# ML estimates for possibly hypothetical materials

ML-r²SCAN run on aluminum scandium selenide AlScSe₃ [Pnma], at 300 K finished: lattice thermal conductivity κL = 4.7 W/(m K)
ML-HSE run on SrSnTe2 [C2/m] finished: predicted fundamental gap including spin–orbit effects = 1.15 eV
ML-r2SCAN+rVV10 run on Fm-3m Ag(111) on R-3m HgIn(11-20) finished: work function difference (film minus the substrate) = 0.44 eV
ML-r²SCAN run on Ba₂CaAg₆ intermetallic [P6/mmm] finished: stiffness matrix element C11 = 77 GPa